Approximate values from a learned model for known or invented materials (not simulated directly)

Formula, Space group, System, Theory, Remark, Result
Rb3V5O14, P31m, "neutral Rb vacancy, Rb-rich", ML-r2SCAN meta-GGA, -, formation enthalpy 5.4 eV
monoclinic Cs2RbK3I6, No. 12, -, ML-r2SCAN+rVV10, -, electron effective mass 0.4 mₑ
rhombohedral K2HScBr6, No. 148, -, ML-r2SCAN+rVV10, -, electron effective mass 5 mₑ
trigonal SrThI6, No. 163, -, ML-r2SCAN+rVV10, -, shear modulus 6 GPa
triclinic NaV3(SO3)4, No. 2, -, ML-r2SCAN meta-GGA, -, m_h 11 mₑ
tetragonal Mg8Zr4Cr3ReTc2, No. 123, -, ML-r2SCAN meta-GGA, -, K_0 75 GPa
(010) orthorhombic KGe2SbTe4 surface, No. 20, -, ML-r2SCAN meta-GGA, -, E_vac − E_VBM 4.5 eV
BaZrO3–La0.5Y0.5ScO3 heterointerface grown on PbSnO3(001), -, -, an ML model of a dielectric-dependent hybrid + SOC, this method failed a lab check, CBO (La0.5Y0.5ScO3 relative to BaZrO3) 1.3 eV
orthorhombic AgLa2O2(PO4), No. 33, (110) surface, ML-r2SCAN+rVV10, -, E_vac − E_VBM 4.9 eV
ZnCdSe (37.5% Zn)–In0.375Ga0.625As0.8125Sb0.1875 heterointerface grown on InAs(110), -, -, ML-HSE06 + SOC, this method failed a lab check, CBO (In0.375Ga0.625As0.8125Sb0.1875 relative to Zn0.375Cd0.625Se) -0.3 eV
tetragonal TaTi7Fe4Si7N, No. 127, -, ML-r2SCAN meta-GGA, -, K_0 180 GPa
LaCoGe2, Cmmm, "neutral La vacancy, La-rich", ML-r2SCAN meta-GGA, -, formation enthalpy 4.5 eV